Machine-learning estimates for possibly hypothetical materials (not first-principles results):

- amorphous Ge28S65Te7: ML-HSE06 (remark: a learned potential made the glass) predicted gap without tail states 2.79 eV
- 32.8Sc$_{2}$O$_{3}$-50.7HfO$_{2}$-16.4La$_{2}$O$_{3}$ glass (mol%): ML-r²SCAN+rVV10 (remark: a learned potential made the glass) formation energy -3.77 eV/atom
- TiSnO3 (space group P6322), (0001) surface: ML-r²SCAN+rVV10 ionization potential 5.05 eV
- In$_{x}$Ga$_{1-x}$P (x = 0.6875)/GaP heterojunction, strained to GaAs (110): ML-HSE06 + spin-orbit coupling (remark: this method failed a lab check) electron barrier from the first layer into the second 0.10 eV
- amorphous La70S30 oxide: ML-HSE06 (remark: a learned potential made the glass) predicted gap with tail states 5.21 eV
- In$_{2}$AlSbO$_{6}$ (space group P-6m2, hexagonal): ML-r2SCAN predicted band gap 1.63 eV
- Pd3Ca2Se2 (space group R-3m): ML-r2SCAN bulk modulus 73 GPa
- HfAl/a-SiO$_{2}$: ML-r2SCAN (remark: a learned potential made the glass; this method failed a lab check) effective work function 3.94 eV
- NiAl$_{2}$Si (space group R3m, rhombohedral): ML-r2SCAN shear modulus 63 GPa
- Cs$_{2}$Sc$_{6}$Te$_{9}$ (space group P-62m, hexagonal): ML-r²SCAN+rVV10 bulk modulus 30.2 GPa
- Y$_{3}$MgSn$_{2}$ (space group P312, trigonal): ML-r2SCAN plasma frequency 2.12 eV
- Mo(110) on CaCO$_{3}$(10−14): ML-r²SCAN+rVV10 with HSE06 band edges electron barrier 3.02 eV
- Hf2ZnSb3As3P (space group Ima2): ML-r2SCAN energy of formation -0.49 eV per atom
- SrTeO$_{4}$ (space group P2$_{1}$/m, monoclinic): ML-r²SCAN+D4 static permittivity 10.0
- columbite-type MgNb$_{2}$O$_{6}$: ML-r2SCAN mean linear thermal expansion at 300 K 6.4 ppm/K
- CrPtO5 (space group P1): ML-r²SCAN+rVV10 shear modulus 36.8 GPa
- amorphous Si41Ti31La28 oxide: an ML model of a learned potential density 4.12 g/cm³
- BaMgSc$_{9}$Al$_{13}$Ga$_{6}$ (001) (space group I4/mmm, tetragonal): ML-r2SCAN work function 2.16 eV
- Zr$_{3}$C$_{2}$ (space group P3m1, trigonal): ML-r2SCAN predicted band gap 0.00 eV
- CsZnBP2O8 (space group P-1), at 300 K: ML-r2SCAN isotopically pure lattice thermal conductivity 1.17 W/(m K)
- Mn$_{6}$GeO$_{8}$(SO$_{4}$)$_{2}$ (space group C2, monoclinic): ML-r²SCAN+U shear modulus 32.6 GPa
- AgGaO$_{2}$ (space group P4$_{1}$2$_{1}$2, tetragonal): an ML model of a calculation of effective masses (r²SCAN on HSE06's structure, without spin-orbit coupling) mean hole mass 2.70 mₑ
- Ra$_{2}$SrWO$_{6}$ (space group I4/m, tetragonal), strontium vacancy, in the growth regime where the defect forms most readily: ML-r²SCAN with HSE06 band edges (remark: further charges may be stable) formation energy with Fermi level in mid gap 0.58 eV
- Hf$_{5}$Zr$_{2}$Ta$_{12}$Mo$_{3}$As$_{18}$P$_{4}$ (space group Cm, monoclinic): ML-r2SCAN predicted band gap 0.00 eV